# Properties predicted by machine learning for known or invented materials (not calculations)

[ML-r2SCAN+rVV10] Zn2SrAs2 (space group #214): average electron effective mass = 0.220 m0
[ML-r2SCAN+U] Pu3Ba4LiO12 (space group #12): average electron effective mass = 18.9 m0
[ML-r2SCAN+rVV10] C20H18N8NiO4 (space group P-1): average electron effective mass = 6.8 m0
[ML-r2SCAN+rVV10] Ho3LaBaS14 (space group #94): average electron effective mass = 0.77 m0